ordered Li4GeTe0.5Se3.5 [No. 11] by ML-r2SCAN+rVV10 → energy of formation -1.0 eV/atom
Ba2Ag [P3m1] by ML-r2SCAN+rVV10 → estimated band gap 0.0 eV
SrVH2O [I4/mcm], H vacancy by ML-r2SCAN with HSE06 band edges (remark: further charges may be stable) → transition level above valence band (0/-1) 2.2 eV
SrO2 [No. 148], lithium at the strontium position (LiSr) by ML-r2SCAN+rVV10 with HSE06 band edges (remark: further charges may be stable) → transition level above valence band (0/-1) 1.5 eV
amorphous Al46Sb44Ti6Mg4 oxide by an ML model of a learned potential → density 4.0 g/cm³
TiBa4Sb4 [No. 137] by ML-r2SCAN+rVV10 → estimated band gap 0.7 eV
KBSb4F18 [No. 23] by ML-r²SCAN → electronic permittivity 2.3
Y31SnN32 [Pm-3m] by ML-r²SCAN → estimated band gap 0.0 eV